Compound; Symmetry; System; Method; Result
C3H10N2O3; P2_1/c; -; ML-r²SCAN; electronic permittivity 2.38
indium antimonide; F-43m; (210) slab; ML-r²SCAN; ionization energy 4.66 eV
Fe1 I1 O6 Pb1; Pc; -; ML-r²SCAN; formation energy -0.99 eV per atom
MgZn2-type BaMg2; -; interchange of one Ba atom and one Mg atom, charge: 0; ML-r²SCAN; energy to exchange two nearby atoms 1.29 eV